ML estimates for possibly hypothetical materials.

[ML-r²SCAN+rVV10] amorphous Ga69Ba31 oxide (remark: a learned potential made the glass): density = 5.12 g/cm³
[ML-r²SCAN+rVV10] glassy Pb0.78Sr0.17Si0.05O1.05 (remark: a learned potential made the glass): density = 7.40 g/cm³
[ML-r²SCAN+rVV10] glassy Zn0.76Si0.14Sn0.1O1.24 (remark: a learned potential made the glass): density = 5.21 g/cm³
[ML-r²SCAN+rVV10] a-Ta0.5Ag0.42Sb0.08 (remark: a learned potential made the glass): density = 12.91 g/cm³
[ML-r2SCAN] a-Ni–P (90 at.% Ni and 10 at.% P) (remark: a learned potential made the glass): density = 8.62 g/cm³
[ML-r²SCAN+rVV10] glassy Zn0.66Al0.2Ge0.14O1.24 (remark: a learned potential made the glass): density = 4.81 g/cm³
[ML-r²SCAN+rVV10] glassy AlSiOxNy (Al:Si = 88:12, O:N = 91:9) (remark: a learned potential made the glass): density = 3.09 g/cm³
[ML-r²SCAN+rVV10] glassy Ni0.29Ge0.12Te0.59 (remark: a learned potential made the glass): density = 5.92 g/cm³
[ML-r²SCAN+rVV10] glassy AlTiOxNy (Al:Ti = 87:13, O:N = 90:10) (remark: a learned potential made the glass): density = 3.28 g/cm³
[ML-r²SCAN+rVV10] amorphous Hf71Co29 oxide (remark: a learned potential made the glass): density = 8.75 g/cm³
[ML-r²SCAN+rVV10] glassy Zr0.61Hf0.18Ta0.11Sc0.1O2.005 (remark: a learned potential made the glass): density = 6.46 g/cm³
[ML-r²SCAN+rVV10] glassy In0.85Bi0.15O1.5 (remark: a learned potential made the glass): density = 7.18 g/cm³
[ML-r²SCAN+rVV10] amorphous Al62B38 oxide (remark: a learned potential made the glass): density = 2.72 g/cm³
[ML-r²SCAN+rVV10] glassy B0.55Ga0.45O1.5 (remark: a learned potential made the glass): density = 3.43 g/cm³
[ML-r²SCAN+rVV10] glassy Sn0.55Ge0.45O2 (remark: a learned potential made the glass): density = 5.49 g/cm³
[ML-r²SCAN+rVV10] glassy Ta0.24Se0.36S0.4 (remark: a learned potential made the glass): density = 5.70 g/cm³